Estimates, from a fitted model

# ML-estimated Poisson's ratio; ML-estimated CTE [×10⁻⁶ K⁻¹]
La<sub>0.743</sub>Fe<sub>2.85</sub>Co<sub>1.15</sub>Sb<sub>12</sub> (lanthanum iron cobalt antimonide) is 0.21, 13
InCl3 (space group P63/m) is 0.26, 30
BeSb (beryllium antimonide) is 0.20, 10
CsNbSeO6 is 0.26, 15
AlH3SbSi6 is 0.24, 10
Eu<sub>4</sub>AsSi is 0.23, 18
orthorhombic La<sub>0.36</sub>Ho<sub>2.64</sub>NbO<sub>7</sub> (lanthanum holmium niobium oxide) (space group C222<sub>1</sub>) is 0.26, 9
Ta-Ni compound TaNi is 0.34, 9